A fitted model's guesses for possibly hypothetical materials (not simulated directly)

BaAu₃Sb (P4/nmm); ML-r²SCAN; C_abs/V of a small sphere in water (700–1350 nm) 6.34 μm²/μm³
YZrCo (Pmmm); ML-r²SCAN; C_abs/V of a small sphere in water (700–1350 nm) 4.95 μm²/μm³
CaZr₃Zn₃CuIrRh₃ (Pm); ML-r²SCAN; C_abs/V of a small sphere in water (700–1350 nm) 5.88 μm²/μm³
Mg3Au2Al7 (R-3m); ML-r²SCAN; C_abs/V of a small sphere in water (700–1350 nm) 2.30 μm²/μm³
Ho₃Pt₂ (R-3); ML-r²SCAN; C_abs/V of a small sphere in water (700–1350 nm) 5.13 μm²/μm³
BaLaCo₂Ge₃Pd₂ (P-3m1); ML-r²SCAN; C_abs/V of a small sphere in water (700–1350 nm) 6.40 μm²/μm³
La₃TiAl₈Ga₆Sn₃ (I-4); ML-r²SCAN; C_abs/V of a small sphere in water (700–1350 nm) 3.18 μm²/μm³
CoIr3Ge2 (P4/mmm); ML-r²SCAN; C_abs/V of a small sphere in water (700–1350 nm) 4.83 μm²/μm³
Y₂SbPt₃O₁₂ (P4/mmm); ML-r²SCAN; C_abs/V of a small sphere in water (700–1350 nm) 4.27 μm²/μm³
TmGa2In (Fm-3m); ML-r²SCAN; C_abs/V of a small sphere in water (700–1350 nm) 2.58 μm²/μm³
ScAl₂Ge₂W₃ (Cm); ML-r²SCAN; C_abs/V of a small sphere in water (700–1350 nm) 4.09 μm²/μm³
Sr₃Pt₄Si₂As₂ (P-3m1); ML-r²SCAN; C_abs/V of a small sphere in water (700–1350 nm) 5.58 μm²/μm³
Zn₄MgAg₃ (Pmmm); ML-r²SCAN; C_abs/V of a small sphere in water (700–1350 nm) 2.21 μm²/μm³
ordered Al₀.₅Ga₀.₅Ge₅ (P4/mbm); ML-r²SCAN; C_abs/V of a small sphere in water (700–1350 nm) 2.76 μm²/μm³
Ni₂₃Pt₁₉ (Cmmm); ML-r²SCAN; C_abs/V of a small sphere in water (700–1350 nm) 3.11 μm²/μm³
WNi6Ti (P4/mmm); ML-r²SCAN; C_abs/V of a small sphere in water (700–1350 nm) 2.64 μm²/μm³
LaCoB (P21/c); ML-r²SCAN; C_abs/V of a small sphere in water (700–1350 nm) 4.68 μm²/μm³
Fe₃SiSe (Pmc2₁); ML-r²SCAN; C_abs/V of a small sphere in water (700–1350 nm) 4.66 μm²/μm³
Li4Pt9H27 (P-6); ML-r²SCAN; C_abs/V of a small sphere in water (700–1350 nm) 11.8 μm²/μm³
HfZr₂Fe₉Pt₃W (P3m1); ML-r²SCAN; C_abs/V of a small sphere in water (700–1350 nm) 3.90 μm²/μm³
SrCaYMg (C2/m); ML-r²SCAN; C_abs/V of a small sphere in water (700–1350 nm) 6.93 μm²/μm³
La₉MgIn₅Ge₂Bi₂ (Fmm2); ML-r2SCAN+rVV10; C_abs/V of a small sphere in water (700–1350 nm) 5.31 μm²/μm³
Cu₂MnGa (I4/mmm); ML-r²SCAN; C_abs/V of a small sphere in water (700–1350 nm) 5.56 μm²/μm³
TiTa4S8 (P63/mmc); ML-r²SCAN; C_abs/V of a small sphere in water (700–1350 nm) 4.95 μm²/μm³